These calculated values have been blurred a little, so none is exact.

Approximate r2SCAN predicts the binding energy (N(O)[4+] + Ti(Ga)[+] → (N(O)-Ti(Ga))[5+], positive means attraction) for N substituting for O complexed with Ti substituting for Ga in monoclinic gallium oxide (remark: N_O–Ti_Ga(+5) may not be converged; the host may rearrange around N_O–Ti_Ga(+5)) to be about -1.97 eV.
This section concerns C substituting for O complexed with Zr substituting for Hf in HfO2 (hafnium oxide) (No. 29), whose binding energy (C(O)[+] + Zr(Hf)[0] → (C(O)-Zr(Hf))[+], positive means attraction) in approximate r2SCAN is 0.26 eV.
Property: binding energy (Y(Hf)[0] + H(i)[+] → (Y(Hf)-H(i))[+], positive means attraction); system: Y substituting for Hf complexed with a H interstitial in o-hafnium oxide (No. 29); approximate PBE0 value: 0.11 eV.
For Li substituting for Zn complexed with a vacancy on the O sublattice in InGaZnO4 (IGZO) (No. 10, alloy in an ordered configuration), the approximate PBE0 binding energy (Li(Zn)[-] + V(O)[2+] → (Li(Zn)-V(O))[+], positive means attraction) is about 0.61 eV.
Going by approximate HSE06, the binding energy (Fermi level at the host's own trapped hole's level, positive means attraction) for Sc on Hf's site next to a vacancy of O in monoclinic HfO2 (P21/c) (remark: the host may rearrange around Sc_Hf(+1)) should be 0.54 eV.
Going by approximate r2SCAN, the binding energy (B(Mg)[+] + Li(Mg)[-] → (B(Mg)-Li(Mg))[0], positive means attraction) for B on Mg's site next to Li on Mg's site in MgO (Fm-3m) should be about 1.12 eV.
Based on approximate HSE06, the binding energy (EF = Ev + Eg/2, positive means attraction) for a substitutional P atom complexed with a substitutional P atom in C (carbon) (No. 227) is estimated at -2.9 eV.
Approximate HSE06 predicts the binding energy (C(O)[6+] + Nb(Hf)[+] → (C(O)-Nb(Hf))[7+], positive means attraction) for C substituting for O complexed with Nb substituting for Hf in monoclinic hafnium oxide (No. 14) (remark: C_O–Nb_Hf(+7) may not be converged; the host may rearrange around C_O(+6); C_O(+6) may not be converged) to be about -1.28 eV.
In approximate PBE0, the binding energy (O(N)[+] + Zr(Al)[-] → (O(N)-Zr(Al))[0], positive means attraction) associated with O substituting for N complexed with Zr substituting for Al in AlN (aluminum nitride) is about 1.3 eV.
If approximate HSE06 is used for Sc substituting for Hf complexed with a vacancy on the O sublattice in ordered Hf0.5Zr0.5O2 (No. 7, alloy in an ordered configuration), the resulting binding energy (n-type limit, EF = Ec, positive means attraction) is -0.9 eV.
Q: What is the approximate PBE0 binding energy (Ga(Al)[0] + H(i)[-] → (Ga(Al)-H(i))[-], positive means attraction) for Ga substituting for Al complexed with a H interstitial in AlN (aluminum nitride)? A: 0.07 eV.
The binding energy (Al(Ga)[0] + N(O)[+] → (Al(Ga)-N(O))[+], positive means attraction) that approximate HSE06 assigns to Al substituting for Ga complexed with N substituting for O in beta-gallium oxide (No. 12) is -0.1 eV.
With the approximate r2SCAN functional, the binding energy (Mg(In)[-] + V(In)[3-] → (Mg(In)-V(In))[4-], positive means attraction) for Mg substituting for In complexed with a vacancy on the In sublattice in bixbyite indium oxide (remark: Mg_In–v_In(-4) may not be converged) works out to -1.15 eV.
